Machine-learning estimates, not calculations

α-quartz SiO2 [P3221], Sr substituting for Si next to Te substituting for O by ML-HSE06 (remark: shallow levels aren't counted) => 0/-1 ionization level above the VBM 3.71 eV